ML estimates for materials that may not exist (not calculations).

orthorhombic ordered HfPtSe0.5S3.5 (Pmm2) was studied in ML-r2SCAN, where its Poisson ratio equals 0.267.

Within ML-r2SCAN, V5WCo4 (P4/mmm) is found to have a Poisson ratio of 0.317.

tetragonal CuMoHf2 (P4/mmm) was studied in ML-r2SCAN, where its Poisson ratio equals 0.344.

tetragonal AgCdSr2C (P4/mmm) was studied in ML-r2SCAN, where its Poisson ratio equals 0.278.

orthorhombic Li2Sr5Ge15 (Cmcm) was studied in ML-r2SCAN, where its Poisson ratio equals 0.233.

Within ML-r2SCAN, monoclinic Ti2PdSe4 (C2/m) is found to have a Poisson ratio of 0.312.

Within ML-r2SCAN, orthorhombic Ir2RhZr3 (Immm) is found to have a Poisson ratio of 0.352.

Within ML-r2SCAN+rVV10, trigonal BiMg3Sb (P3m1) is found to have a Poisson ratio of 0.317.

Within ML-r2SCAN, tetragonal UAg2F8 (I4/mmm) is found to have a Poisson ratio of 0.400.

cubic Ga12IrTb4 (Im-3m) was studied in ML-r2SCAN, where its Poisson ratio equals 0.229.

monoclinic C13H12BrF3O2 (P2_1) was studied in ML-r2SCAN+rVV10, where its Poisson ratio equals 0.308.

Within ML-r2SCAN, hexagonal Pd3WLa2Se4 (P-6) is found to have a Poisson ratio of 0.345.

Within ML-r2SCAN, YAl4NiPdRh2 (Amm2) is found to have a Poisson ratio of 0.307.

Within ML-r2SCAN, tetragonal AuYO (P4/nmm) is found to have a Poisson ratio of 0.363.

Ag2MnGaLi4 (I-4) was studied in ML-r2SCAN+rVV10, where its Poisson ratio equals 0.319.

Within ML-r2SCAN, SrHfCu2Si2 (P-3m1) is found to have a Poisson ratio of 0.226.

Within ML-r2SCAN, triclinic Sn2Ca5N7 (P-1) is found to have a Poisson ratio of 0.264.

orthorhombic Pt5FeW2 (Amm2) was studied in ML-r2SCAN, where its Poisson ratio equals 0.324.

monoclinic NiLiBaF6 (P2) was studied in ML-r2SCAN+U, where its Poisson ratio equals 0.311.

Within ML-r2SCAN, tetragonal InFe7 (I4/mmm) is found to have a Poisson ratio of 0.340.

Within ML-r2SCAN, tetragonal SnCo2Dy2 (P4/mbm) is found to have a Poisson ratio of 0.281.

monoclinic Sn2Hg2Na (C2/m) was studied in ML-r2SCAN, where its Poisson ratio equals 0.357.

orthorhombic Pd10MgBa (Pmmm) was studied in ML-r2SCAN, where its Poisson ratio equals 0.341.

Within ML-r2SCAN, monoclinic Al4IrNiY2 (C2) is found to have a Poisson ratio of 0.267.